hexagonal Co3Ga2Ge (#191) / ML-DFT-r2SCAN / rigidity modulus: 86 GPa
rhombohedral CdPt4O8 (#166) / ML-DFT-HSE06 / estimated band gap: 0.65 eV
orthorhombic Ba2Pb2YCu3O8 (#17) / ML-DFT-r2SCAN / static dielectric constant ε_0: 21.6
rhombohedral CuPt3 (#166), V_Cu^× defect, Cu-rich chemical potentials / ML-DFT-r2SCAN / formation enthalpy: 1.05 eV
TiNi2Ga contact on InAlAs2 (001) / ML-DFT-r2SCAN / γ_int: 0.70 J/m2
trigonal Rb3Pb2GeCl9 (#164) / ML-r2SCAN+rVV10 / electron effective mass: 0.41 m₀
monoclinic NbVIr2Sn2 (#6) / ML-DFT-r2SCAN / estimated band gap: 0.59 eV
Cr2Cd4TeS6 (R3), S migration by the interstitial mechanism, path: the easiest / ML-HSE06 on a learned potential's paths / barrier height for migration: 0.66 eV
amorphous ZrO2 with a crystalline NbTaN2 metal gate / ML-DFT-r2SCAN (remark: a learned potential made the glass) / work of separation W_sep without relaxation: 2.14 J/m2
monoclinic BaSr2Fe2O8 (#5) / ML-DFT-HSE06 / optical dielectric constant: 5.09
LiCl (100) (Fm-3m)/Cr (110) (Im-3m) stack / ML-r2SCAN+rVV10 (remark: this method failed a lab check) / ideal work of separation: 0.91 J/m2
orthorhombic ScCr2In3F11 (#33) / ML-r2SCAN+U+rVV10 / rigidity modulus: 16.9 GPa
orthorhombic Hf2(CN2)F6 (#65) / ML-r2SCANh / optical dielectric constant: 2.58
triclinic K3AlGa2Mo6O24 (#2) / ML-DFT-r2SCAN / static dielectric constant ε_0: 7.7
RhTe contact on c-BN (110) / ML-DFT-r2SCAN / γ_int: 3.30 J/m2
Hf0.72B0.22Zr0.06O1.89 glass / ML-r2SCAN+rVV10 (remark: a learned potential made the glass) / Young's modulus: 133 GPa